Rough figures, taken from calculations and perturbed at random.

Result for a film of cubic aluminum phosphide (110) on orthorhombic Sr<sub>3</sub>Sn<sub>2</sub>O<sub>7</sub> (100), approximate r2SCAN+rVV10 with HSE06 band edges level, CBO (AlP relative to Sr<sub>3</sub>Sn<sub>2</sub>O<sub>7</sub>): about 0.1 eV.
For the CBO (LiO relative to Mg<sub>2</sub>SiO<sub>4</sub>) for a film of hexagonal lithium peroxide (10-12) on orthorhombic magnesium orthosilicate (100), the approximate r2SCAN+rVV10 with HSE06 band edges value is about -1.27 eV.
As for a film of orthorhombic germanium selenide (001) on pyrochlore lanthanum zirconate (110), the CBO (GeSe relative to La<sub>2</sub>Zr<sub>2</sub>O<sub>7</sub>) with approximate r2SCAN+rVV10 with HSE06 band edges comes out at about -1.00 eV.
System: a film of tetragonal silver aluminum sulfide (110) on tetragonal barium ditelluride (101); functional: approximate r2SCAN+rVV10 with HSE06 band edges; CBO (AgAlS<sub>2</sub> relative to BaTe<sub>2</sub>): 1.0 eV.
Within approximate r2SCAN+rVV10 with HSE06 band edges, the CBO (RbBr relative to InSe) for Fm-3m RbBr(100) on P63/mmc InSe(0001) comes to about 3.64 eV.
The approximate r2SCAN+rVV10 with HSE06 band edges data give the CBO (ZnGa<sub>2</sub>Te<sub>4</sub> relative to GeTe) for a film of tetragonal zinc gallium telluride (100) on cubic germanium telluride (100) as about 0.70 eV.
Turning to I-42d CuInTe2(001) on P-4m2 InGaAs2(100) [zincblende (110)], the approximate r2SCAN+rVV10 with HSE06 band edges CBO (CuInTe<sub>2</sub> relative to InGaAs<sub>2</sub>) amounts to about 0.6 eV.
We consider a film of hexagonal cadmium sulfide (10-10) on zircon-type zirconium silicate (100), for which the approximate r2SCAN+rVV10 with HSE06 band edges CBO (CdS relative to ZrSiO<sub>4</sub>) is -0.93 eV.
Density functional theory with approximate r2SCAN+rVV10 with HSE06 band edges puts the CBO (SrCu<sub>2</sub>O<sub>2</sub> relative to YFeO<sub>3</sub>) for a film of tetragonal SrCu<sub>2</sub>O<sub>2</sub> (100) on orthorhombic yttrium orthoferrite (110) at 1.57 eV.
Approximate r2SCAN+rVV10 with HSE06 band edges puts the CBO (BaTiO<sub>3</sub> relative to SnO<sub>2</sub>) for Amm2 BaTiO3(010) on P42/mnm SnO2(100) at 1.2 eV.
The approximate r2SCAN+rVV10 with HSE06 band edges prediction for the CBO (BN relative to Na<sub>3</sub>Sb) of a film of hexagonal boron nitride (0001) on hexagonal sodium antimonide (0001) is 0.65 eV.
